1. Pd$_{5}$Au$_{6}$Zn (R3c, rhombohedral): ML-r2SCAN real permittivity ε′ at 633 nm -8.0
2. Ti3RuTe6 (R-3): ML-r2SCAN cohesive energy 4.09 eV/atom